Machine-learning estimates, not calculations

| Crystal | Space group | Case | Method | Remark | Result |
|---|---|---|---|---|---|
| InGaZnO4 | P2/m | In on O's site next to a vacancy of Zn, an ordered alloy | ML-predicted HSE | shallow levels aren't counted | (+5/+3) CTL above the VBM 0.63 eV |
| α-quartz SiO2 | P3221 | I on O's site next to a vacancy of O | estimated HSE | shallow levels aren't counted | (+3/+1) CTL above the VBM 1.73 eV |
| wurtzite aluminium nitride | P6_3mc | Ca_Al-As_Al complex | ML-predicted HSE | shallow levels aren't counted | (+1/−1) CTL above the VBM 3.64 eV |
| HfO2 | Pca21 | C on O's site next to Re on Hf's site | ML-HSE | shallow levels aren't counted | (+3/+1) CTL above the VBM 2.52 eV |
| monoclinic gallia | - | V_Ga-K_Ga complex | surrogate HSE | shallow levels aren't counted | (−1/−2) CTL above the VBM 2.18 eV |
| zinc-blende boron nitride | - | Na_B-Ga_B complex | ML-HSE | shallow levels aren't counted | (0/−1) CTL above the VBM 1.72 eV |
| wurtzite BeO | P63mc | Ga on Be's site next to In on Be's site | ML-HSE | shallow levels aren't counted | (+2/0) CTL above the VBM 6.15 eV |
| dicopper oxide | Pn-3m | Nb_Cu-Mg_Cu complex | ML-HSE | shallow levels aren't counted | (+2/+1) CTL above the VBM 0.74 eV |
| 2H-tungsten(IV) selenide | - | F_i-La_W complex | ML-HSE | shallow levels aren't counted | (−2/−3) CTL above the VBM 1.42 eV |
| ZB gallium(III) arsenide | - | S_As-Re_Ga complex | ML-predicted HSE | shallow levels aren't counted | (+1/0) CTL above the VBM 0.88 eV |
| tetragonal SrTiO3 | I4/mcm | N on O's site next to interstitial C | ML-estimated HSE | shallow levels aren't counted | (+5/+3) CTL above the VBM 1.26 eV |
| wurtzite gallium(III) nitride | - | Cu_i-V_Ga complex | estimated HSE | shallow levels aren't counted | (+1/0) CTL above the VBM 0.55 eV |